Approximate values from a learned model for known or invented materials (not calculations):

| crystal | space group | case | functional | remark | result |
|---|---|---|---|---|---|
| CoTa2S5 | No. 63 | - | ML-r2SCAN+rVV10 | - | predicted band gap 0.00 eV |
| S0.29Se0.27Ge0.25Si0.13As0.06 glass | - | - | ML-r2SCAN+D3 | a learned potential made the glass | predicted gap without tail states 1.90 eV |
| Zr2Rh in contact with InAs(110) | - | - | ML-r2SCAN meta-GGA | - | interface energy -0.40 J/m² |
| Pd5In3 in contact with GaAs(001) | - | - | ML-r2SCAN meta-GGA | - | interface energy 0.83 J/m² |
| HfTaSn2 | P4/mmm | - | ML-r2SCAN meta-GGA | - | phonon-limited resistivity at 300 K 24.8 μΩ cm |
| Sc2Ru5B2As | No. 1 | - | ML-r2SCAN meta-GGA | - | plasma frequency 2.64 eV |
| ordered Sn0.25Ge0.75Te | No. 160 | potassium interstitial (K_i) | an ML model of the study of a defect (r2SCAN+rVV10, against HSE06's band edges) | further charges may be stable | defect's formation energy in mid-gap, under the growth that favours it 3.05 eV |
| K2WO3(MoO3) | No. 198 | (100) facet | ML-r2SCAN meta-GGA | - | surface energy 0.57 J/m2 |
| Sc5RhSe8 | No. 71 | - | ML-HSE06 hybrid DFT | - | predicted band gap 0.76 eV |
| rhombohedral Ni3S2(01-12)/face-centered cubic Au(100) | - | - | ML-r2SCAN+rVV10 | this method failed a lab check | work of separation 1.87 J/m² |
| MgAl2Se4 | No. 166 | aluminum-on-selenium antisite (AlSe) | ML-r2SCAN+rVV10 with HSE06 band edges | further charges may be stable | transition level above valence band (0/-1) 1.57 eV |
| VCr3Ga2C2 | P3m1 | - | ML-r2SCAN meta-GGA | - | energy of formation -0.22 eV/atom |